Values estimated by a neural network for known or invented materials:

- Au5Ag2Mg [No. 12], (131) facet: ML-DFT-r2SCAN surface formation energy 0.91 J/m^2
- Zr2NbSi2 [No. 66], (110) facet: ML-DFT-r2SCAN surface formation energy 2.35 J/m^2
- GaCuSeS [No. 9], (010) facet: ML-r2SCAN+rVV10 surface formation energy 0.62 J/m^2
- LaRh3H6 [R3], (10-17) surface: ML-r2SCAN+rVV10 surface formation energy 1.09 J/m^2